Estimates only: a machine-learned model predicted what each named method would give, and no value below is a calculation or measurement. Some random noise has been added.

The surrogate HSE06 hybrid DFT prediction for the binding energy (positive if they attract) (between neutral defects) of Sb on Cd's site next to interstitial B in zinc-blende CdTe (F-43m) is 1.60 eV.
Note that the surrogate HSE06 hybrid DFT binding energy (positive if they attract) (between neutral defects) for the $\mathrm{Au_{i}}$–$\mathrm{v_{Ga}}$ pair in CuAu-I ordered In$_{0.5}$Ga$_{0.5}$As (atomically ordered alloy) is about 2.6 eV.
Based on surrogate HSE06 hybrid DFT, the binding energy (positive if they attract) (between neutral defects) for the Au-Fe pair (Au_i–Fe_Si) in zircon (ZrSiO4) is estimated at 1.37 eV.
Checked the surrogate HSE06 hybrid DFT binding energy of the complex (neutral defects, positive means attraction) for Sc on B's site next to interstitial Sc in cubic BAs (F-43m) and got 2.14 eV.
